Machine-learning estimates, not calculations

| compound | theory | remark | separation work [J/m²] |
|---|---|---|---|
| dinickel silicide (001) on a tantalum pentoxide (100) substrate | surrogate r2SCAN+rVV10 | this method failed a lab check: work of separation | 1.24 |
| K3OI(100) on a rubidium bromide (100) substrate | surrogate r2SCAN+rVV10 | - | 0.33 |